compound; symmetry; method; effective e33 along the optimum direction [C/m²]
PSbS; No. 29; ML-r2SCAN; 0.50
Hg3Se2Br2; No. 199; ML-r2SCAN+rVV10 and r2SCAN; 0.24
ZnMnTe2; No. 156; ML-r2SCAN and PBEsol+U; 0.09
AgAl5S8; No. 81; ML-r2SCAN+rVV10 and r2SCAN; 0.19
Cu2GaNiSe4; No. 82; ML-r2SCAN; 0.16
W2MgSiSe4; I-42m; ML-r2SCAN; 0.18
BiSbS3; R3m; ML-r2SCAN+rVV10 and r2SCAN; 1.60
Sr2S3; No. 109; ML-r2SCAN+rVV10 and r2SCAN; 0.77
HgIn2Te4; No. 82; ML-r2SCAN+rVV10 and r2SCAN; 0.24
Rb2Sr2(CO3)3; No. 199; ML-r2SCAN; 0.03